In place of calculations or measurements, all entries below give a machine-learned model's estimate of what the named method would yield. Some random noise has been added.

For scandium (0001) on ditungsten carbide (111) with 0.93 ML of Al where the two meet (remark: not checked against measurements), the ML-r2SCAN relaxed adhesion energy (work per area to split the interface, minimized over which surface keeps the impurity) is 3.39 J/m².
The ML-r2SCAN result for the work of adhesion (energy per area to part the interface into relaxed surfaces, leaving the impurity where the energy is lower) of an overlayer of copper (111) on lithium metasilicate (100) with 1.1e15 C atoms per square centimetre at the buried interface (remark: not checked against measurements) is 0.0 J/m².
In ML-HSE06, the E_b (neutral defects, positive means attraction) associated with a pair made of Sc in an interstitial position and a Te-for-S substitution in cubic ZnS is 0.51 eV.
Result for P on Se's site next to Zr on Zn's site in zinc-blende ZnSe (F-43m), ML-HSE06 level, Eb (positive means attraction) for neutral defects: about 3.2 eV.
Entry for the complex formed when Ta at an interstitial site joins a vacant site bordered by three S in substitutional positions in silicon: ML-HSE06 attachment energy (one extra neutral interstitial joining a neutral cluster, positive if bound) = about 1.97 eV.
Here the pairing energy for neutral pair from neutral constituents (isolated defects minus complex) for Zr on B's site next to interstitial Ta in cubic BAs (F-43m) is given by ML-HSE06 as 1.86 eV.
In this work, the bulk-to-interface segregation energy for aluminum on SiGe (110) with one Zr atom in an interstitial position at the interface (remark: an idealized interface) at the ML-r2SCAN level is about -1.9 eV.
The value we adopt for the ML-r2SCAN interfacial work of separation of cobalt (0001) on Al-terminated Ti2AlN (0001) with 4.4 atoms of S per square nanometre between them (remark: not checked against measurements) is 2.2 J/m².
Entry for interstitial Fe next to interstitial S in 2H-WS2 (P63/mmc): ML-HSE06 binding energy Eb for neutral pair from neutral constituents (positive if bound) = 1.3 eV.
